| Formula | Symmetry | Functional | Electronic permittivity |
|---|---|---|---|
| triclinic Rb9BaSbTe11 | P-1 | ML-r2SCAN and r2SCAN+rVV10 | 5.23 |
| tetragonal silver aluminum disulfide (AgAlS2) | I-42d | ML-HSE06 | 5.05 |
| monoclinic Ti2CaO2(PO4)2 | P21/c | ML-HSE06 | 3.40 |
| rhombohedral Na3CuSe2 | R-3c | ML-HSE06 | 3.89 |
| trigonal K3PbCd2F9 | P-3m1 | ML-HSE06 | 2.29 |
| rhombohedral Zr2Cu3NiO8 | R-3c | ML-r2SCANh | 5.23 |
| CeYSe3 | Pnma | ML-HSE06 | 7.29 |
| hexagonal Mg2Zr3Zn6SnO16 | P-6m2 | ML-HSE06 | 3.72 |